{"compound": "Cs2LiTi3F12", "space_group": "R-3m, #166", "system": "(01-15) slab", "method": "ML-r2SCAN+U", "valence band maximum below the vacuum level [eV]": 4.18}
{"compound": "ScSbTe", "space_group": "Pnma, #62", "system": "(210) slab", "method": "ML-r2SCAN+rVV10", "work function [eV]": 4.55}
{"compound": "ErV2N4", "space_group": "Pnma", "system": "neutral N vacancy, N-rich", "method": "ML-DFT (r2SCAN)", "defect formation energy [eV]": 1.04}
{"compound": "Nb6IrCu", "space_group": "Pmna, #53", "method": "ML-DFT (r2SCAN)", "formation enthalpy [eV per atom]": -0.20}
{"compound": "amorphous Se47As35Al18", "method": "ML-r2SCAN+rVV10", "remark": "a learned potential made the glass", "formation energy per atom [eV per atom]": -0.36}
{"compound": "V2B3H", "space_group": "R-3m, #166", "method": "ML-DFT (r2SCAN)", "predicted electronic band gap [eV]": 0.00}
{"compound": "InP0.5625Sb0.4375/In0.5625Al0.4375As0.3125Sb0.6875 on InAs(001)", "method": "ML-HSE06 + spin-orbit coupling", "remark": "this method failed a lab check", "valence band offset (InP0.5625Sb0.4375 relative to In0.5625Al0.4375As0.3125Sb0.6875) [eV]": -0.14}
{"compound": "hafnium disulphide", "space_group": "Pnma, #62", "system": "neutral vacant Hf site (Va_Hf), Hf-rich", "method": "ML-DFT (r2SCAN)", "defect formation energy [eV]": 7.82}
{"compound": "Mn5Ge3Br8N2Cl12", "space_group": "P2_1/c, #14", "system": "(010) slab", "method": "ML-r2SCAN+U", "E_surf [J m-2]": 0.11}
{"compound": "Hf2RuPdBi2", "space_group": "I-42d, #122", "system": "Sb-for-Bi substitution (Sb_Bi), in the growth that favours it most", "method": "ML-r2SCAN with HSE06 band edges", "remark": "further charges may be stable", "formation energy (E_F = E_g/2) [eV]": 0.07}
{"compound": "TiC on AlGaN2(000-1)", "method": "ML-r2SCAN with HSE06 band edges", "remark": "this method failed a lab check", "Schottky barrier height for electrons [eV]": 0.88}
{"compound": "Cu3TaSe3S", "space_group": "R3m, #160", "system": "interstitial Cu (Cu_i), in the growth that favours it most", "method": "ML-r2SCAN with HSE06 band edges", "remark": "further charges may be stable", "formation energy (E_F = E_g/2) [eV]": 1.14}